Learned estimates of DFT results

PO2 (P2_1/c), 300 K by ML-r²SCAN+U => κ_lat without phonon-isotope scattering 2.67 W/(m K)
a-SiScOx (Si:Sc = 80:20) by ML-r²SCAN (remark: a learned potential made the glass) => formation energy per atom (ΔE_f) -3.04 eV atom⁻¹
FrRb2MnO5 (Immm) by ML-r²SCAN => valence-band hole effective mass 6.0 mₑ
MgAu2 (I4/mmm), (103) face by ML-r²SCAN => vacuum work function 4.39 eV
CaSiO3 (P-1), oxygen vacancy (V_O), under the most favorable growth conditions for the defect by ML-r²SCAN with HSE06 band edges (remark: further charges may be stable) => formation energy with the Fermi level at midgap 1.12 eV
Y3InO6 (R-3), beryllium at an interstitial site (Be_i) by an ML model of the study of a defect (r²SCAN, against HSE06's band edges) (remark: further charges may be stable) => ΔH_f of the defect at E_F = E_VBM + E_g/2 in its most favorable growth limit 1.73 eV
Li2AgSb4O12 (P-1) by ML-r²SCAN => valence-band hole effective mass 6.1 mₑ
Fm-3m Co2MnSi(110) on Pm-3m YAg(110) by ML-r²SCAN+rVV10 (remark: this method failed a lab check) => work of separation per unit area 2.99 J m⁻²